# Properties predicted by machine learning for materials that may not exist (not simulated directly)

Within ML-HSE06+SOC, the interface of In₀.₆₂₅Ga₀.₃₇₅P with In₀.₁₂₅Al₀.₈₇₅As on Zn₀.₃₇₅Cd₀.₆₂₅Se(001) (remark: this method failed a lab check) is found to have a hole barrier from the first layer into the second of 0.0 eV.
the interface of In₀.₁₂₅Ga₀.₈₇₅As with Al₀.₀₆₂₅Ga₀.₉₃₇₅P₀.₆₂₅Sb₀.₃₇₅ on GaP(001) was studied in ML-HSE06+SOC (remark: this method failed a lab check), where its hole barrier from the first layer into the second equals -0.3 eV.
Within ML-HSE06+SOC, the interface of Si₀.₁₂₅Ge₀.₈₇₅ with Si₀.₄₆₈₇₅Ge₀.₅₃₁₂₅ on GaAs(001) (remark: this method failed a lab check) is found to have a hole barrier from the first layer into the second of 0.2 eV.
Within ML-HSE06+SOC, In0.5Ga0.5Sb/In0.5Ga0.5As0.4375Sb0.5625 on AlAs0.125Sb0.875(001) (remark: this method failed a lab check) is found to have a hole barrier from the first layer into the second of 0.4 eV.
the interface of ZnSe with In₀.₃₇₅Al₀.₆₂₅P on Ge(110) was studied in ML-HSE06+SOC (remark: this method failed a lab check), where its hole barrier from the first layer into the second equals -0.2 eV.
the interface of In₀.₉₃₇₅Al₀.₀₆₂₅As₀.₆₂₅P₀.₃₇₅ with In₀.₂₅Al₀.₆₂₅Ga₀.₁₂₅As₀.₃₁₂₅Sb₀.₆₈₇₅ on In₀.₂₅Al₀.₇₅Sb(001) was studied in ML-HSE06+SOC (remark: this method failed a lab check), where its hole barrier from the first layer into the second equals -0.2 eV.
the interface of Al₀.₇₅Ga₀.₂₅As with Al₀.₄₃₇₅Ga₀.₅₆₂₅As₀.₇₅Sb₀.₂₅ on GaAs(110) was studied in ML-HSE06+SOC (remark: this method failed a lab check), where its hole barrier from the first layer into the second equals -0.6 eV.
Within ML-HSE06+SOC, the interface of AlAs with In₀.₅Al₀.₃₇₅Ga₀.₁₂₅As on Ge(110) (remark: this method failed a lab check) is found to have a hole barrier from the first layer into the second of -0.6 eV.
Within ML-HSE06+SOC, the interface of Si₀.₅₉₃₇₅Ge₀.₄₀₆₂₅ with GaAs₀.₄₃₇₅P₀.₅₆₂₅ on GaAs(001) (remark: this method failed a lab check) is found to have a hole barrier from the first layer into the second of 0.3 eV.
the interface of In₀.₀₆₂₅Ga₀.₉₃₇₅As₀.₈₁₂₅Sb₀.₁₈₇₅ with In₀.₄₃₇₅Al₀.₅₆₂₅Sb on InAs(110) was studied in ML-HSE06+SOC (remark: this method failed a lab check), where its hole barrier from the first layer into the second equals -0.2 eV.
Within ML-HSE06+SOC, Si0.125Ge0.875/Si0.1875Ge0.8125 on Ge(001) (remark: this method failed a lab check) is found to have a hole barrier from the first layer into the second of 0.0 eV.
the interface of Al₀.₆₈₇₅Ga₀.₃₁₂₅P₀.₆₂₅Sb₀.₃₇₅ with In₀.₆₂₅Al₀.₃₁₂₅Ga₀.₀₆₂₅As₀.₆₈₇₅P₀.₃₁₂₅ on InP(001) was studied in ML-HSE06+SOC (remark: this method failed a lab check), where its hole barrier from the first layer into the second equals 0.3 eV.